Machine-learning estimates, not calculations

ML-estimated HSE06 predicts that the Na_Hf-Si_Hf complex in tetragonal hafnium silicate in I4_1/amd, No. 141 has a pairing energy (EF at midgap, energy cost of separating the pair) of 0.56 eV.
surrogate HSE06 predicts that the v_In-Li_i complex in CuAu-I ordered In0.5Ga0.5As in P-4m2, No. 115 (an ordered alloy) has a pairing energy (neutral pair from neutral constituents, energy cost of separating the pair) of 1.17 eV.
surrogate HSE06 predicts that the Pt_Si-Si_i complex in silicon-I has a pairing energy (Pt_Si (q = 0) + Si_i (q = +1) -> (Pt_Si-Si_i) (q = +1), energy cost of separating the pair) of 2.32 eV.
surrogate HSE06 gives the Cd_Ga-Y_Ga complex in wurtzite gallium nitride in P6_3mc, No. 186 a pairing energy (neutral pair from neutral constituents, energy cost of separating the pair) of 0.04 eV.
estimated HSE06 gives the Cr_i-O_i complex in monoclinic hafnium oxide a pairing energy (Cr_i (q = +3) + O_i (q = 0) -> (Cr_i-O_i) (q = +3), energy cost of separating the pair) of 0.35 eV.
surrogate HSE06 gives the F_O-Hf_Be complex in α-beryllium oxide a pairing energy (F_O (q = -1) + Hf_Be (q = -2) -> (F_O-Hf_Be) (q = -3), energy cost of separating the pair) of 3.66 eV.
ML-predicted HSE06 gives the C_N-Cl_i complex in h-boron nitride a pairing energy (C_N (q = -1) + Cl_i (q = +1) -> (C_N-Cl_i) (q = 0), energy cost of separating the pair) of 2.88 eV.
estimated HSE06 predicts that C on In's site next to interstitial C in bixbyite In2O3 in Ia-3 has a pairing energy (C_In (q = +1) + C_i (q = +4) -> (C_In-C_i) (q = +5), energy cost of separating the pair) of 1.08 eV.
surrogate HSE06 predicts that the Fe_Al-Li_Al complex in wurtzite aluminum nitride in P6_3mc, No. 186 has a pairing energy (Fe_Al (q = -1) + Li_Al (q = -2) -> (Fe_Al-Li_Al) (q = -3), energy cost of separating the pair) of -1.01 eV.
ML-estimated HSE06 gives the I_O-Cu_i complex in α-quartz silica in P3_221, No. 154 a pairing energy (EF at midgap, energy cost of separating the pair) of -0.64 eV.
ML-estimated HSE06 predicts that Ca on Ti's site next to a vacancy of Ti in anatase TiO2 in I41/amd has a pairing energy (Ca_Ti (q = 0) + v_Ti (q = 0) -> (Ca_Ti-v_Ti) (q = 0), energy cost of separating the pair) of 1.21 eV.
ML-predicted HSE06 predicts that a P substitutional adjacent to the vanadium interstitial in α-germanium has a pairing energy (EF at the VBM, energy cost of separating the pair) of -0.42 eV.
ML-predicted HSE06 gives the F_S-Re_W complex in 2H-tungsten disulfide in P6_3/mmc, No. 194 a pairing energy (EF at midgap, energy cost of separating the pair) of 0.26 eV.
surrogate HSE06 predicts that the Mn_Ga-P_O complex in monoclinic gallium oxide has a pairing energy (neutral pair from neutral constituents, energy cost of separating the pair) of 0.65 eV.
ML-predicted HSE06 predicts that Hf on In's site next to Si on Ga's site in InGaZnO4 in P2/m (an ordered alloy) has a pairing energy (neutral pair from neutral constituents, energy cost of separating the pair) of -0.13 eV.
ML-HSE06 predicts that the Cd_Ge-Mn_i complex in tetragonal germanium dioxide has a pairing energy (Cd_Ge (q = -2) + Mn_i (q = +2) -> (Cd_Ge-Mn_i) (q = 0), energy cost of separating the pair) of 2.26 eV.
ML-HSE06 gives the Ga_Al-P_O complex in corundum (alumina) a pairing energy (Ga_Al (q = 0) + P_O (q = -1) -> (Ga_Al-P_O) (q = -1), energy cost of separating the pair) of 0.56 eV.
estimated HSE06 gives the W_Si-W_Zr complex in tetragonal zirconium silicate in I4_1/amd, No. 141 a pairing energy (W_Si (q = -1) + W_Zr (q = -1) -> (W_Si-W_Zr) (q = -2), energy cost of separating the pair) of 1.09 eV.
estimated HSE06 predicts that the N_Si-P_Si complex in 4H-silicon carbide in P6_3mc, No. 186 has a pairing energy (EF at the VBM, energy cost of separating the pair) of -0.35 eV.
surrogate HSE06 predicts that the Li_Zn-Fe_i complex in wurtzite zinc oxide has a pairing energy (Li_Zn (q = -1) + Fe_i (q = +1) -> (Li_Zn-Fe_i) (q = 0), energy cost of separating the pair) of 1.05 eV.
ML-HSE06 gives the Cr_C-Cu_C complex in cubic carbon in Fd-3m, No. 227 a pairing energy (EF at the CBM, energy cost of separating the pair) of 2.58 eV.
ML-predicted HSE06 predicts that the P_Hf-Sc_Hf complex in monoclinic ordered Hf0.5Zr0.5O2 in Pc, No. 7 (an ordered alloy) has a pairing energy (P_Hf (q = -1) + Sc_Hf (q = -1) -> (P_Hf-Sc_Hf) (q = -2), energy cost of separating the pair) of 0.04 eV.
surrogate HSE06 gives In on Zr's site next to La on Zr's site in monoclinic ZrO2 in P21/c a pairing energy (In_Zr (q = +1) + La_Zr (q = 0) -> (In_Zr-La_Zr) (q = +1), energy cost of separating the pair) of 1.27 eV.
ML-predicted HSE06 predicts that the Ti_Si-K_i complex in beta-silicon nitride has a pairing energy (Ti_Si (q = -1) + K_i (q = -1) -> (Ti_Si-K_i) (q = -2), energy cost of separating the pair) of 0.58 eV.
surrogate HSE06 predicts that the Ag_Al-La_O complex in rhombohedral lanthanum aluminate has a pairing energy (EF at midgap, energy cost of separating the pair) of 2.27 eV.
ML-predicted HSE06 gives the Cu_La-Li_La complex in hexagonal lanthanum oxide a pairing energy (neutral pair from neutral constituents, energy cost of separating the pair) of 1.06 eV.
ML-HSE06 gives the Zn_Cd-Fe_i complex in zinc-blende cadmium telluride in F-43m, No. 216 a pairing energy (Zn_Cd (q = 0) + Fe_i (q = +2) -> (Zn_Cd-Fe_i) (q = +2), energy cost of separating the pair) of 0.16 eV.
ML-HSE06 gives the v_Ti-K_i complex in tetragonal strontium titanate a pairing energy (neutral pair from neutral constituents, energy cost of separating the pair) of 3.09 eV.
estimated HSE06 predicts that the Ti_Zn-v_Se complex in zinc-blende ZnSe in F-43m, No. 216 has a pairing energy (neutral pair from neutral constituents, energy cost of separating the pair) of 0.66 eV.
surrogate HSE06 predicts that As on Si's site next to Au on Si's site in zinc-blende SiGe in F-43m (an ordered alloy) has a pairing energy (neutral pair from neutral constituents, energy cost of separating the pair) of 1.08 eV.